Estimated by a model fitted to DFT

We ran surrogate r²SCAN+rVV10 on Cu3Au(100) grown on Ti2GaN(0001) and found that its work of separation is 4.56 J/m^2.

We ran surrogate r²SCAN+rVV10 on Pt3Sn(111) bonded to SnO(001) (litharge structure) (remark: this method failed a lab check: a work of adhesion's change between two substrates) and found that its work of separation is 1.5 J/m^2.

When Fm-3m Mg2Si(110) on Pa-3 ZnSe2(110) is calculated with surrogate r²SCAN+rVV10, the work of separation is 1.64 J/m^2.

When Fm-3m ZrN(100) on P4132 Mo3Al2C(100) is calculated with surrogate r²SCAN+rVV10, the work of separation is 2.77 J/m^2.

We ran surrogate r²SCAN+rVV10 on P2/c MgWO4(110) on Fd-3m C(110) and found that its work of separation is 1.19 J/m^2.

We ran surrogate r²SCAN+rVV10 on V2C(110) grown on Au(100) and found that its work of separation is 4.17 J/m^2.

We ran surrogate r²SCAN+rVV10 on CuAu3(100) grown on Ba2OTe(001) (remark: this method failed a lab check: work of separation) and found that its work of separation is 0.89 J/m^2.

When Pm-3n Mo3Ge(100) on Fm-3m Ni(100) is calculated with surrogate r²SCAN+rVV10, the work of separation is 4.87 J/m^2.

We ran surrogate r²SCAN+rVV10 on TcP3(100) grown on monoclinic BiVO4(11-1) and found that its work of separation is 0.64 J/m^2.

We ran surrogate r²SCAN+rVV10 on ZrGe2(010) grown on Pt(100) and found that its work of separation is 4.48 J/m^2.

We ran surrogate r²SCAN+rVV10 on MoB(001) grown on Ni3Se2(10-11) and found that its work of separation is 1.79 J/m^2.

When Y2BiO2(101) grown on ZrW2(110) is calculated with surrogate r²SCAN+rVV10, the work of separation is 2.52 J/m^2.

We ran surrogate r²SCAN+rVV10 on hexagonal NbN(10-10) grown on Ge(100) (remark: this method failed a lab check: work of separation) and found that its work of separation is 1.58 J/m^2.

When P4/mbm Mo3B2(100) on P4/mbm Nb3Si2(111) is calculated with surrogate r²SCAN+rVV10, the work of separation is 4.49 J/m^2.

When P-3m1 Ta2C(0001) on P63/mcm Hf5Ge3(0001) is calculated with surrogate r²SCAN+rVV10, the work of separation is 4.39 J/m^2.

We ran surrogate r²SCAN+rVV10 on LuNiSb(110) grown on CuGaSe2(110) and found that its work of separation is 1.41 J/m^2.